Surrogate-model predictions for known or invented materials (not simulated directly)

barium orthovanadate (0001)/silver zinc tin sulfide (103) stack / ML-r²SCAN+rVV10 (remark: this method failed a lab check) / work of separation: 0.52 J/m²
RhSbSe3 (Pnma, no. 62) / ML-r2SCAN (remark: without LO-TO splitting) / highest zone-center phonon frequency: 250 cm⁻¹
C2SnZr3 (P63/mmc, no. 194) / ML-r2SCAN (remark: without LO-TO splitting) / highest zone-center phonon frequency: 588 cm⁻¹
amorphous Al70B23Si7 (2.283 g/cm3) / ML-r²SCAN+rVV10 (remark: a learned potential made the glass) / formation energy: 0.21 eV/atom
AuHg (P63/mmc, no. 194) / ML-r2SCAN / shear modulus: 10.6 GPa
Hf2Ni3Rh3 (Pmmm) / ML-r2SCAN (remark: without LO-TO splitting) / highest zone-center phonon frequency: 249 cm⁻¹
Mg4N6Rh7 (Im-3m, no. 229) / ML-r2SCAN / resistivity at 300 K: 58 μΩ cm
amorphous Ge46In43Se11 / ML-r²SCAN+rVV10 (remark: a learned potential made the glass) / Young's modulus: 55 GPa
BaNa6O12Sr2 (P21/m, no. 11) / ML-r²SCAN+rVV10 / bulk modulus: 67 GPa
LiY2TlTe4 (P2/m) / ML-r²SCAN+rVV10 / bulk modulus: 36.7 GPa
BaCuSe (C2/m, no. 12) / ML-r2SCAN / shear modulus: 20.9 GPa
BiFO2Zn (P21/m, no. 11) / ML-r2SCAN / formation energy: -1.75 eV per atom
BiClO3Te (P21/c, no. 14), (10-2) facet, from the bulk band edges / ML-r²SCAN+rVV10 / ionization potential: 6.87 eV
amorphous Mo46Al38Ba16 oxynitride with 19% N / ML-r²SCAN with HSE06's shift (remark: a learned potential made the glass; this method failed a lab check) / predicted Tauc gap: 3.68 eV
silicon ditelluride (0001) on a gallium(III) sulfide (010) substrate / ML-r²SCAN+rVV10 with HSE06 band edges (remark: this method failed a lab check) / electron barrier: 1.92 eV
Ca2NaO6Os (P21, no. 4) / ML-HSE06 / predicted band gap: 1.31 eV